{"compound": "amorphous N81Ge19 oxynitride with 59% N", "method": "ML-r2SCAN", "remark": "a learned potential made the glass", "static dielectric constant": 6.27}
{"compound": "glassy 45.7SnO2·40ZnO·14.3Ga2O3", "method": "ML-r2SCAN", "remark": "a learned potential made the glass", "static dielectric constant": 13.9}
{"compound": "glassy B0.43Si0.35Ba0.22O0.4N0.777", "method": "ML-r2SCAN", "remark": "a learned potential made the glass", "static dielectric constant": 8.9}
{"compound": "a-Hf–Ge–Zr–O (29.7 at.% Hf, 2.3 at.% Ge, 1.3 at.% Zr and 66.7 at.% O)", "method": "ML-r2SCAN", "remark": "a learned potential made the glass", "static dielectric constant": 18.5}